Estimates, from a fitted model

# ML-estimated C33 [GPa]; ML-estimated formation enthalpy [eV per atom]
CdH₂ is 56, 0.17
YbB₃ is 320, -0.51
YNi2Si2C [I4/mmm] is 250, -0.63
OC₆ is 80, -0.14
HoNi₂B₂Ga is 280, -0.58
Cs₂LiH₆N₃ is 39, -0.38
ZrO₃ is 190, -2.89
DyV2S3 is 180, -1.54
VSb₅ is 80, -0.06
Li₃Cr₂Br₉ is 32, -1.33
KCuNO₄ is 38, -0.91
erbium niobate is 300, -3.46
CeLu₁₀Ir₄ is 110, -0.69
YNi₂CO₂ is 260, -1.53
LaCaDyO₄ [No. 139] is 200, -3.65
LiNaSeO₄ is 90, -1.61
TbH₃S₃ is 71, -0.99
AlNO₄ is 51, -1.44
Cr2Li3NaO8 is 90, -2.06
Pt₀.₆Au₀.₄Pb₄ is 90, -0.09
BaTa₄O₁₁ is 360, -3.21
Cs₃Mn₃As₂Cl₁₅ is 25, -1.48
F₂ is 11, -0.22
Sm₂Mg₀.₉₇Zn₀.₀₃O₄ is 260, -3.55